Estimates for ideal, clean interfaces

1. Pna21 ZnCl2(010) on F-43m YPtSb(110): ML-predicted r2SCAN+rVV10 work of separation 1.21 J/m²
2. monoclinic Ga₂Se₃(010)/orthorhombic CaTiO₃(100): ML-predicted r2SCAN+rVV10 work of separation 1.02 J/m²
3. hexagonal HfB₂(0001)/orthorhombic Zn₂SnO₄(101) [spinel (111)]: ML-predicted r2SCAN+rVV10 (remark: this method failed a lab check: work of separation) work of separation 3.22 J/m²
4. Fd-3m MgCu2(100) on Pm-3m HoMg(110): ML-predicted r2SCAN+rVV10 work of separation 2.52 J/m²
5. Pnma PdGe(101) on P21/c CaTiSiO5(100): ML-predicted r2SCAN+rVV10 (remark: this method failed a lab check: work of separation) work of separation 0.77 J/m²
6. Cu(001) coating on NiGe(111) (MnP type): ML-predicted r2SCAN+rVV10 (remark: this method has passed no lab check, and failed one on pairs that react) work of separation 2.71 J/m²
7. cubic RuAl(100)/cubic NiMnSb(100): ML-predicted r2SCAN+rVV10 work of separation 5.31 J/m²
8. monoclinic TaSb₂(20-1)/cubic ScAl₃(100): ML-predicted r2SCAN+rVV10 work of separation 1.67 J/m²
9. cubic Xe(110)/tetragonal CuGaTe₂(110): ML-predicted r2SCAN+rVV10 work of separation 0.21 J/m²
10. SiO₂(001) (P4₁2₁2)/tetragonal LiOH(001): ML-predicted r2SCAN+rVV10 work of separation 2.2 J/m²
11. Cmcm HfSi2(021) on Pnnm FeP2(010): ML-predicted r2SCAN+rVV10 (remark: this method failed a lab check: work of separation) work of separation 2.25 J/m²
12. hexagonal MgB₂(10-11)/cubic CaSe(100): ML-predicted r2SCAN+rVV10 (remark: this method failed a lab check: work of separation) work of separation 0.69 J/m²
13. Fm-3m HgPo(110) on Cmcm ScSi(111): ML-predicted r2SCAN+rVV10 work of separation 1.59 J/m²
14. P63/mmc PdTe(10-10) on Pm-3m YPd3(110): ML-predicted r2SCAN+rVV10 work of separation 2.46 J/m²
15. cubic Rh(111)/cubic PbTiO₃(110): ML-predicted r2SCAN+rVV10 (remark: this method failed a lab check: work of separation) work of separation 1.58 J/m²
16. I4/mcm CuAl2(101) on R-3m PdCoO2(01-15): ML-predicted r2SCAN+rVV10 work of separation 3.46 J/m²
17. Fm-3m Co2MnGe(100) on P-421m BaS3(100): ML-predicted r2SCAN+rVV10 (remark: this method failed a lab check: work of separation) work of separation 2.51 J/m²
18. cubic Au(100)/cubic SrF₂(111): ML-predicted r2SCAN+rVV10 (remark: this method failed a lab check: work of separation) work of separation 0.47 J/m²
19. cubic Mo(110)/orthorhombic YFeO₃(100): ML-predicted r2SCAN+rVV10 (remark: this method failed a lab check: work of separation) work of separation 2.63 J/m²
20. I41/amd ThSiO4(110) on P42/mnm Bi2MgO6(100): ML-predicted r2SCAN+rVV10 work of separation 2.13 J/m²
21. hexagonal YCuO₂(10-10)/tetragonal Sr₃SiO₅(100): ML-predicted r2SCAN+rVV10 work of separation 0.78 J/m²
22. tetragonal V₃B₂(201)/tetragonal CuGaSe₂(110): ML-predicted r2SCAN+rVV10 (remark: this method failed a lab check: work of separation) work of separation 2.13 J/m²
23. Pm-3m CuAu3(100) on Ibam SiSe2(010): ML-predicted r2SCAN+rVV10 (remark: this method failed a lab check: work of separation) work of separation 0.61 J/m²
24. P63/mmc Ti2AlC(0001) on Fm-3m SrF2(111): ML-predicted r2SCAN+rVV10 (remark: this method failed a lab check: work of separation) work of separation 0.9 J/m²
25. R-3m PdCoO2(01-12) on F-43m GaAs(110): ML-predicted r2SCAN+rVV10 (remark: this method failed a lab check: work of separation) work of separation 0.9 J/m²
26. Fm-3m VN(100) on P-43m Cu3NbSe4(100): ML-predicted r2SCAN+rVV10 (remark: this method failed a lab check: work of separation) work of separation 1.02 J/m²
27. hexagonal Ti₂AlC(0001)/tetragonal CoPt(101): ML-predicted r2SCAN+rVV10 work of separation 5.23 J/m²
28. I4/mmm In(110) on I41/a CaWO4(001): ML-predicted r2SCAN+rVV10 (remark: this method failed a lab check: work of separation) work of separation 0.36 J/m²
29. Ta(110) coating on YB-terminated YB₂(11−21) (aluminium diboride type): ML-predicted r2SCAN+rVV10 (remark: this method has passed no lab check, and failed one on pairs that react) work of separation 4.01 J/m²
30. cubic Mo(111)/rhombohedral Sb₂Te₃(0001): ML-predicted r2SCAN+rVV10 (remark: this method failed a lab check: work of separation) work of separation 2.33 J/m²
31. cubic PdSb₂(111)/hexagonal ZrB₂(10-11): ML-predicted r2SCAN+rVV10 work of separation 2.75 J/m²
32. hexagonal HfB₂(11-20)/hexagonal Tm(10-11): ML-predicted r2SCAN+rVV10 work of separation 3.91 J/m²